Surrogate-model predictions for possibly hypothetical materials.

1. tetragonal Sc₄Ir₃As (scandium iridium arsenide) (No. 123): ML-r2SCAN meta-GGA density 10.0 g/cm³
2. Mg2CdTe3 (Fdd2): ML-r2SCAN meta-GGA density 4.38 g/cm³
3. rhombohedral Ca₂PbSn(SeO₄)₆ (No. 146): ML-r2SCANh density 3.89 g/cm³
4. monoclinic VSiAsO₇ (No. 11): ML-r2SCAN meta-GGA density 3.64 g/cm³
5. monoclinic CoFe₁₆Si₁₅ (cobalt iron silicide) (No. 8): ML-r2SCAN meta-GGA density 6.63 g/cm³
6. rhombohedral CaBi₂PdO₆ (calcium bismuth palladium oxide) (No. 146): ML-r2SCAN meta-GGA density 7.88 g/cm³
7. orthorhombic Sn₃GeS₂N₄ (No. 47): ML-HSE06 hybrid DFT density 5.65 g/cm³
8. triclinic CsRb₃CdCr₃Br₆Cl₆ (No. 1): ML-r2SCAN+rVV10 density 3.82 g/cm³